# ML estimates for real and hypothetical materials

compound & method & energy per unit interface area [J/m2] \\
\hline
α-FeSi2/Ga2AsP(110) stack & ML-r2SCAN & 1.74 \\
TiIr/GaSb(001) stack & ML-r2SCAN & 0.80 \\
Sc2Pt/ZnTe(110) stack & ML-r2SCAN & -0.14 \\
Mo3S4/GaN(0001) stack & ML-r2SCAN & 1.63 \\
Sc2Sb/diamond(001) stack & ML-r2SCAN & 2.84 \\
Ni2In3 on AlGaAs2(110) & ML-r2SCAN & 0.96 \\
Hf5Si3/ZnS(110) stack & ML-r2SCAN & 0.21 \\
W5Si3/Si(110) stack, with Ca segregated at the interface & ML-r2SCAN & 1.06 \\